A machine-learned model estimated all of the following values to approximate the stated functional; they are not calculations or measurements. Some random noise has been added.

The E_bind (neutral defects, positive = bound) obtained with ML-predicted DFT-HSE06 for a Fe–Ru defect pair (Feᵢ–Ru_Ti) in rutile titanium(IV) oxide (P4₂/mnm) is about 2.9 eV.
The ML-predicted r2SCAN+rVV10 work of separation after relaxation for the Pb(001)/Sn-terminated Zr$_{2}$SnC(0001) interface with fluorine at an areal density of 6.6 nm^-2 (remark: this method has passed no lab check, and failed one on pairs that react) is 0.8 J/m².
In this work, the segregation energy (negative when the best interface site is more stable than a site inside the semiconductor) for one selenium atom in place of a host Si atom at the interface of Si(001) with an overlayer of NiGe (remark: an idealized interface) at the ML-predicted DFT-r2SCAN level is about -1.8 eV.
For the binding energy (positive if they attract) (between neutral defects) for the (N(i) + Li(i)) complex in m-HfO2, the ML-predicted DFT-HSE06 value is 4.3 eV.
